# Predictions of a model fitted to DFT for materials that may not exist

Compound  Space group  Case  Method  Remark  Result
a-Ge-S-Te-Se (24 at.% S, 19 at.% Te and 6 at.% Se, balance Ge)  -  -  ML-r²SCAN+rVV10  a learned potential made the glass  mass density 4.61 g/cm3
Ba$_5$SrZn$_6$  Immm  -  ML-r2SCAN  -  K$_0$ 22.8 GPa
Fe-Co-Si-B metallic glass (18 at.% Co, 12 at.% Si and 6 at.% B, balance Fe)  -  -  ML-r2SCAN  a learned potential made the glass; the modulus is about 15% above a fully relaxed glass's  Young's modulus E 158 GPa
Ba3Br2Cl4  C2/c  -  ML-r2SCAN  without LO-TO splitting  top zone-centre optical mode 190 cm^-1
Co$_2$Cs$_2$Cu$_3$F$_{16}$Ru  P2$_1$/m  -  ML-HSE06  -  predicted band gap E$_g$ 2.31 eV
Pb (110)/BP (110) interface  -  -  ML-r²SCAN+rVV10 with HSE06 band edges  this method failed a lab check  n-type Schottky barrier 1.39 eV
In (101) bonded to RhSi (110)  -  -  ML-r²SCAN+rVV10  this method failed a lab check  W$_{sep}$ 1.65 J m-2
Al$_4$Ge$_3$MnSe$_{12}$Zn  C2  -  ML-r²SCAN+rVV10  -  K$_0$ 35.8 GPa
C2/m TaAs2(20-1) on P4/mbm Nb3Si2(100), fit 2  -  -  ML-r²SCAN+rVV10  this method failed a lab check  W$_{sep}$ 2.98 J m-2
monolayer ZrNCl on TaS2  -  -  ML-r²SCAN+rVV10 with HSE06 band edges  this method failed a lab check  n-type Schottky barrier 1.51 eV
Tl4Sn3PbSe8  R-3m  -  ML-r2SCAN  -  ω$_p$ 2.53 eV
Ca$_{0.5}$Pb$_{0.5}$Zr$_{0.25}$Hf$_{0.75}$O$_3$–Ca$_{0.5}$Pb$_{0.5}$Hf$_{0.5}$Ti$_{0.5}$O$_3$ heterointerface on K$_{0.5}$Ag$_{0.5}$NbO$_3$(001)  -  -  an ML model of a dielectric-dependent hybrid+SOC  this method failed a lab check  barrier height for electrons going from Ca$_{0.5}$Pb$_{0.5}$Zr$_{0.25}$Hf$_{0.75}$O$_3$ to Ca$_{0.5}$Pb$_{0.5}$Hf$_{0.5}$Ti$_{0.5}$O$_3$ -1.14 eV
Ba$_2$BiErO$_6$  C2/m  Sn incorporated on the Bi sublattice  an ML model of the study of a defect (r²SCAN, against HSE06's band edges, with one trapped carrier's self-interaction removed)  further charges may be stable  E$_{form}$ (mid-gap Fermi level, growth conditions favoring the defect) 0.03 eV
a-Al$_{22.8}$Si$_{17.2}$O$_{42.6}$N$_{17.4}$  -  -  an ML model of a learned potential  -  mass density 2.81 g/cm3
H$_6$Ho$_2$Re  P31m  -  ML-r2SCAN  4f levels left out  predicted band gap E$_g$ 0.00 eV
C5H8BF3V2  P21/m  -  ML-HSE06  -  predicted band gap E$_g$ 2.91 eV
BeGeAs2  I-42d  Ge vacancy  ML-r²SCAN with HSE06 band edges  further charges may be stable  E(+/0) - E$_{VBM}$ 0.07 eV
In$_3$N$_2$Zn  Imm2  -  ML-r²SCAN+rVV10  -  K$_0$ 79 GPa
Ga$_2$SeSi  I-42d  -  ML-r²SCAN+rVV10  -  elastic shear modulus 37.8 GPa
AlP (100) covered by Sr$_2$NBr (10-14)  -  -  ML-r²SCAN+rVV10  this method failed a lab check  W$_{sep}$ 1.46 J m-2
PSSb  Pca2$_1$  (102) slab  an ML model of the study of adsorption in HSE06 (starting from r²SCAN+rVV10's structures)  -  adsorption energy E$_{ads}$ of CO calculated with the HSE06 hybrid functional -0.12 eV
Li3Ca3Hf2Bi4  Pmn21  -  ML-r²SCAN+rVV10, quasi-harmonic to first order  -  r²SCAN orientation-averaged coefficient of linear thermal expansion at room temperature 15.7 ×10⁻⁶ K⁻¹
MgO$_4$Ti  P2/c  -  ML-r²SCAN+U  -  electron band mass 2.68 m₀
amorphous aluminum titanium scandium oxide (Al$_{0.4}$Ti$_{0.33}$Sc$_{0.27}$O$_{1.665}$)  -  -  ML-r²SCAN+rVV10  a learned potential made the glass  energy of formation from the elements -3.41 eV per atom